Estimates for ideal, clean interfaces

| crystal | functional | remark | work of separation [J/m²] |
|---|---|---|---|
| P21/c As2Se3(010) on a Pbca PdSe2(001) substrate | ML-r²SCAN+rVV10 | - | 0.33 |
| P63/mmc Re(10-11) on Fd-3m Si(100) | ML-r²SCAN+rVV10 | this method failed a lab check: work of separation | 4.36 |
| Fm-3m NbC(100) on a P4/nmm SrHBr(001) substrate | ML-r²SCAN+rVV10 | this method failed a lab check: work of separation | 0.37 |
| Fd-3m Bi2Ru2O7(111) on a R-3m Sb(0001) substrate | ML-r²SCAN+rVV10 | - | 0.79 |
| Ir(001)/shcherbinaite-structured V2O5(001) interface | ML-r²SCAN+rVV10 | this method failed a lab check: a work of adhesion's change between two substrates | 1.16 |
| Im-3m Ta(110) on an I41/a SrZnF4(101) substrate | ML-r²SCAN+rVV10 | this method failed a lab check: work of separation | 1.83 |
| Fm-3m Ca(111) on a Cmce Ga(001) substrate | ML-r²SCAN+rVV10 | - | 1.93 |
| Pm-3m TbZn(110) on P6/mmm LaGa2(10-11) | ML-r²SCAN+rVV10 | - | 2 |
| F-43m YNiBi(110) on an I4mm BaSrTi2O6(100) [perovskite (110)] substrate | ML-r²SCAN+rVV10 | - | 1.4 |
| Fm-3m CdF2(111) on R-3m SmSI(0001) | ML-r²SCAN+rVV10 | - | 0.23 |
| Fd-3m MgAl2O4(100) on P-4m2 Ga2AsP(001) [zincblende (100)] | ML-r²SCAN+rVV10 | - | 2.04 |
| P4/mmm CuAu(001) on a Pnnm RuP2(010) substrate | ML-r²SCAN+rVV10 | this method failed a lab check: work of separation | 2.7 |
| Fm-3m ScAs(100) on a Pnma TiSi(001) substrate | ML-r²SCAN+rVV10 | - | 1.33 |
| Cmcm Y3Ge4(001) on a R3c BiFeO3(11-20) substrate | ML-r²SCAN+rVV10 | this method failed a lab check: work of separation | 2.48 |
| Fm-3m ScSb(100) on a P4132 Mo3Al2C(100) substrate | ML-r²SCAN+rVV10 | - | 2.41 |
| Fd-3m Fe3O4(100) on a Pbca HfO2(010) substrate | ML-r²SCAN+rVV10 | this method failed a lab check: work of separation | 1.62 |
| NiAl(110)/Si-terminated X1 oxyorthosilicate-structured La2SiO5(010) interface | ML-r²SCAN+rVV10 | this method failed a lab check: a work of adhesion's change between two substrates | 1.01 |
| P63/mmc ZrNi3(0001) on a Fm-3m PbSe(100) substrate | ML-r²SCAN+rVV10 | this method failed a lab check: work of separation | 1.85 |
| Cmcm Hf3AlN(010) on P63/mmc V2AlC(0001) | ML-r²SCAN+rVV10 | - | 4.36 |
| Fd-3m MgCu2(110) on a Fm-3m Ir(111) substrate | ML-r²SCAN+rVV10 | - | 3.98 |
| Pm-3m BaNbO3(100) on a F-43m InP(110) substrate | ML-r²SCAN+rVV10 | this method failed a lab check: work of separation | 0.98 |
| P63/mmc Be(10-10) on Pm-3m TbZn(100) | ML-r²SCAN+rVV10 | - | 2.9 |
| I4/mcm Ni2B(211) on a Pmmn RuB2(001) substrate | ML-r²SCAN+rVV10 | - | 3.82 |
| C2/m NbAs2(10-1) on a P63/mmc BaAgP(10-10) substrate | ML-r²SCAN+rVV10 | this method failed a lab check: work of separation | 1.12 |